Surrogate-model predictions

compound & symmetry & system & method & migration barrier [eV] \\
\hline
zinc-blende AsGa & F$\bar{4}$3m & tantalum hopping between interstitial positions, 2+ charge state & ML-estimated HSE & 1.88 \\
hexagonal La$_{2}$O$_{3}$ & P$\bar{3}$m1 & V$_\text{O}$-mediated Ga$_\text{O}$ diffusion, 1- charge state & ML-r²SCAN & 2.7 \\
bulk 2H-S$_{2}$W & P6$_{3}$/mmc & hafnium hopping between interstitial positions, neutral charge state & surrogate r²SCAN & 1.6 \\
GaSb & F-43m & P migration by the vacancy mechanism, zinc-blende, on Ga's site, paired with a vacancy of Ga, charge -1 & ML-estimated r²SCAN & 1.91 \\